{"formula": "tetragonal ZrGeO4", "sg": "I41/amd", "case": "Zr interstitial (Zr_i)", "xc": "ML-hybrid DFT (HSE06)", "remark": "further charges may be stable", "trap level E_t − E_v (+/0) [eV]": 4.4}
{"formula": "rhombohedral K3Ag3As2", "sg": "R-3m", "case": "Cr replacing As (Cr_As)", "xc": "ML-hybrid DFT (HSE06)", "remark": "further charges may be stable", "trap level E_t − E_v (+/0) [eV]": 0.2}
{"formula": "triclinic HfPt3O8", "sg": "P1", "case": "Pt interstitial (Pt_i)", "xc": "ML-hybrid DFT (HSE06)", "remark": "further charges may be stable", "trap level E_t − E_v (+/0) [eV]": 1.6}
{"formula": "cubic NbNiAl", "sg": "F-43m", "case": "Nb monovacancy (V_Nb)", "xc": "ML-r2SCAN with HSE06 band edges", "remark": "further charges may be stable", "trap level E_t − E_v (+/0) [eV]": 0.3}
{"formula": "tetragonal La10S19", "sg": "P42/n", "case": "Ge replacing S (Ge_S)", "xc": "ML-DD-RSH-CAM", "remark": "further charges may be stable", "trap level E_t − E_v (+/0) [eV]": 0.7}
{"formula": "Hg4ZnSe5", "sg": "I-4", "case": "Se vacancy", "xc": "ML-hybrid DFT (HSE06)", "remark": "further charges may be stable", "trap level E_t − E_v (+/0) [eV]": 0.3}
{"formula": "triclinic MnP4", "sg": "P1", "case": "P monovacancy (V_P)", "xc": "ML-r2SCAN with HSE06 band edges", "remark": "further charges may be stable", "trap level E_t − E_v (+/0) [eV]": 0.6}
{"formula": "orthorhombic Y2Se3", "sg": "Pnma", "case": "Br replacing Se (Br_Se)", "xc": "ML-DD-RSH-CAM", "remark": "further charges may be stable", "trap level E_t − E_v (+/0) [eV]": 1.2}
{"formula": "monoclinic FePS", "sg": "P21/c", "case": "Br replacing S (Br_S)", "xc": "ML-r2SCAN with HSE06 band edges", "remark": "further charges may be stable", "trap level E_t − E_v (+/0) [eV]": 0.7}
{"formula": "orthorhombic CaB5O7F3", "sg": "Cmc21", "case": "Ge replacing B (Ge_B)", "xc": "ML-hybrid DFT (HSE06)", "remark": "further charges may be stable", "trap level E_t − E_v (+/0) [eV]": 4.6}
{"formula": "Bi7Ta3O18", "sg": "C2/m", "case": "interstitial O", "xc": "ML-r2SCAN with HSE06 band edges", "remark": "further charges may be stable", "trap level E_t − E_v (+/0) [eV]": 0.7}
{"formula": "Hg3CdS4", "sg": "Pmn21", "case": "interstitial H", "xc": "ML-DD-RSH-CAM", "remark": "further charges may be stable", "trap level E_t − E_v (+/0) [eV]": 1.1}
{"formula": "monoclinic Na3Sr2TaO6", "sg": "C2/m", "case": "H interstitial (H_i)", "xc": "ML-DD-RSH-CAM", "remark": "further charges may be stable", "trap level E_t − E_v (+/0) [eV]": 5.4}
{"formula": "cubic ordered In0.25Al0.75P", "sg": "P-43m", "case": "Si replacing Al (Si_Al)", "xc": "ML-r2SCAN with HSE06 band edges", "remark": "further charges may be stable", "trap level E_t − E_v (+/0) [eV]": 2.3}
{"formula": "CaMg(AsO4)F", "sg": "C2/c", "case": "Te on F's site", "xc": "ML-hybrid DFT (HSE06)", "remark": "further charges may be stable", "trap level E_t − E_v (+/0) [eV]": 3.4}
{"formula": "cubic Na2S", "sg": "Fm-3m", "case": "Mg replacing Na (Mg_Na)", "xc": "ML-r2SCAN with HSE06 band edges", "remark": "further charges may be stable", "trap level E_t − E_v (+/0) [eV]": 3.4}
{"formula": "cubic BeSc2S4", "sg": "Fd-3m", "case": "Sc interstitial (Sc_i)", "xc": "ML-hybrid DFT (HSE06)", "remark": "further charges may be stable", "trap level E_t − E_v (+/0) [eV]": 1.6}
{"formula": "rhombohedral NaSmSe2", "sg": "R-3m", "case": "Br replacing Se (Br_Se)", "xc": "ML-r2SCAN+rVV10 with HSE06 band edges", "remark": "further charges may be stable; 4f levels left out", "trap level E_t − E_v (+/0) [eV]": 2.5}
{"formula": "monoclinic InSe", "sg": "C2/m", "case": "Br replacing Se (Br_Se)", "xc": "ML-hybrid DFT (HSE06)", "remark": "further charges may be stable", "trap level E_t − E_v (+/0) [eV]": 1.6}
{"formula": "orthorhombic Y2WO6", "sg": "P212121", "case": "Cl replacing O (Cl_O)", "xc": "ML-r2SCAN with HSE06 band edges", "remark": "further charges may be stable", "trap level E_t − E_v (+/0) [eV]": 4.0}
{"formula": "anosovite-type Ta3N5", "case": "H interstitial (H_i)", "xc": "ML-hybrid DFT (HSE06)", "remark": "further charges may be stable", "trap level E_t − E_v (+/0) [eV]": 2.3}
{"formula": "tetragonal BaZrN2", "sg": "P4/nmm", "case": "Nb replacing Zr (Nb_Zr)", "xc": "ML-hybrid DFT (HSE06)", "remark": "further charges may be stable", "trap level E_t − E_v (+/0) [eV]": 2.1}
{"formula": "monoclinic BiAsO3", "sg": "P21/c", "case": "O interstitial (O_i)", "xc": "ML-r2SCAN+rVV10 with HSE06 band edges", "remark": "further charges may be stable", "trap level E_t − E_v (+/0) [eV]": 0.7}
{"formula": "tetragonal ScPO4", "sg": "I41/amd", "case": "O interstitial (O_i)", "xc": "ML-r2SCAN with HSE06 band edges", "remark": "further charges may be stable", "trap level E_t − E_v (+/0) [eV]": 1.1}